Surrogate-model predictions

Q: What does ML-r2SCAN+rVV10 give for the Cd(0001)/TiSi(210) interface (remark: this method has passed no lab check, and failed one on pairs that react)?
A: The work of separation is 1.39 J/m².

Q: What does ML-r2SCAN+rVV10 give for P4/mmm BaNb7O9(001) on I4/mmm ZrH2(101)?
A: The work of separation is 1.26 J/m².